ML-PBE0 gives pyrochlore Dy2O7Pd2 (remark: without LO-TO splitting) a top optical phonon of 679 cm⁻¹. ML-r2SCAN+rVV10 predicts that Cr2O4Si in Fddd, no. 70 has an energy of formation of -2.4 eV per atom. ML-r2SCAN+rVV10 gives the (001) Au2Ta surface in I4/mmm, no. 139 a work function of 4.9 eV. ML-r2SCAN meta-GGA predicts that Al3BaLiN4 in P4_2/m, no. 84 has a static permittivity of 17.